ML estimates for known or invented materials (not calculations):

* Pt(111) on a diamond-structured C(001) substrate: ML-r2SCAN+rVV10 with HSE06 band edges Ec − EF at the interface 4.47 eV
* Pt₃TeSe₃ (space group R3m): ML-PBEsol + SOC room-temperature resistivity 27.8 μΩ-cm
* Pt₃Pb in contact with a-HfO₂: ML-DFT (r2SCAN) (remark: a learned potential made the glass) rigid work of separation 0.79 J/m²
* CuScO₂ (space group P6₃/mmc), Sc_Cu: ML-r2SCAN with HSE06 band edges (remark: further charges may be stable) transition level ε(+/0) measured from the VBM 2.44 eV
* Li₇Be₃V₇In₇Ru₈ (space group I4̄m2): ML-DFT (r2SCAN) incompressibility 127 GPa
* Sc₅IrGe₂ (space group I4/mcm): ML-DFT (r2SCAN) plasma frequency ωp 1.78 eV
* amorphous Mg50Cu50 oxide: ML-r2SCAN+rVV10 (remark: a learned potential made the glass) density ρ 4.24 g cm⁻³
* ordered K₀.₂₅Rb₀.₇₅EuPdO₃ (space group R3̄m): ML-DFT (r2SCAN) modulus of rigidity (G) 39.7 GPa
* Na₂PtCuSn₂ (space group P3m1): ML-DFT (r2SCAN) modulus of rigidity (G) 22.6 GPa
* β-Al0.75In0.25GaO3/β-Al0.5Ga1.5O3 on β-Al0.25Ga1.75O3(001): an ML model of a dielectric-dependent hybrid + SOC (remark: this method failed a lab check) electron barrier from β-Al₀.₇₅In₀.₂₅GaO₃ into β-Al₀.₅Ga₁.₅O₃ -0.04 eV
* CsNaSnSe₃ (space group C2/m): ML-hybrid DFT (HSE06) predicted band gap Eg 2.55 eV
* LiAgF₆ (space group R3̄): ML-hybrid DFT (HSE06) ε_inf 3.14
* Li2Tb2Ni15 (space group R-3m): ML-DFT (r2SCAN) (remark: 4f levels left out) predicted band gap Eg 0.00 eV
* (H5O2)2(TeO4) (space group P-421c): ML-r2SCAN+rVV10 average electron effective mass 0.74 m0
* ordered Cs₀.₅K₀.₅GdTe₂ (space group P6̄m2): ML-hybrid DFT (HSE06) predicted band gap Eg 1.98 eV
* Bi2MgSe4 (space group Fd-3m): ML-r2SCAN+rVV10 predicted band gap Eg 1.45 eV